Machine-learning estimates, not calculations

With ML-estimated HSE06, we obtain for one Cr atom in an interstitial position and Zr on the Hf sublattice side by side in monoclinic HfO2 (space group P21/c) a stabilization energy of the pair in Zr_Hf(0) + Cr_i(+2) → Zr_Hf–Cr_i(+2) of 0.06 eV.
With ML-predicted HSE06, we obtain for Sr on Ga's site next to Zn on Ga's site in wurtzite GaN (remark: shallow levels aren't counted) a +1/0 ionization level above the VBM of 0.3 eV.